Note: every value here is a machine-learned estimate of the named method's result; none was calculated or measured. Some random noise has been added.

The surrogate r2SCAN+rVV10 number for the relaxed work of separation (impurity left on the energetically preferred surface) of a film of Tl(0001) on MgF2(101) (rutile structure) with Cr at a coverage of 0.70 ML at the interface (remark: this method failed a lab check: a work of adhesion's change between two substrates) is about 0.41 J/m2.
We report the surrogate r2SCAN interfacial work of separation (both surfaces relaxed, impurity retained by the one that binds it more strongly) for Cr(110) bonded to Y2O3(110) (bixbyite structure) with B impurities at 7.6e14 cm⁻² in between (remark: not checked against measurements) as 1.7 J/m².
In the case of a single vanadium interstitial trapped by a complex of one vacancy and two Sb on adjoining lattice sites in Ge (Fd-3m), the interstitial binding energy (relative to the existing neutral cluster and a distant neutral interstitial, positive if bound) from surrogate HSE06 is 2.1 eV.
Surrogate r2SCAN predicts the segregation energy per dopant atom for a substitutional B atom at the interface between Yb3Si5 (AlB2 type with ordered vacancies) and Ge(001) (remark: an idealized interface) to be about -0.5 eV.
The entry for W substituting for Sn directly beside the Sr_Sn substitutional defect in SnO (remark: all defects neutral) records the surrogate HSE06 binding energy as about 0.4 eV.
Here the interfacial work of separation (both surfaces relaxed, impurity retained by the one that binds it more strongly) for TiN(001) in contact with FeSi-type CoSi(001) across an interface containing an amount of P equivalent to 0.56 ML (remark: this method has passed no lab check, and failed one on pairs that react) is given by surrogate r2SCAN+rVV10 as 1.8 J/m2.
Going by surrogate r2SCAN, the segregation energy (negative when the best interface site is more stable than a site inside the semiconductor) for the Pt interstitial at the junction of YGe and Si(001) (remark: an idealized interface) should be about -2.5 eV.
Result for an extra Ag atom between lattice sites held at a vacancy with three N on neighbouring lattice sites in silicon, surrogate HSE06 level, interstitial detachment energy (cost of moving the added interstitial far from the cluster, all species neutral): 3.1 eV.
[surrogate r2SCAN] The interface segregation energy for one In atom in place of a host Si atom in the interfacial region of Sb/Si(111) (remark: an idealized interface) is -1.0 eV.
Note on germanium containing interstitial Na attached to the vacancy-dopant cluster C3V: trap binding energy (last interstitial only, all species neutral, positive if trapped) with surrogate HSE06 is 3.8 eV.
Question: For the 1NN complex of an extra H atom between lattice sites with Cr at an interstitial site in Si (Fd-3m), what is the binding energy (energy released when two neutral defects form a neutral pair) in surrogate HSE06? Answer: 1.82 eV.
The table lists the surrogate HSE06 pair dissociation energy (energy needed to split the neutral pair into isolated neutral defects) for an interstitial O atom and the Ag_i defect side by side in SiGe, ordered as zinc blende (the real alloy is random) as 0.8 eV.
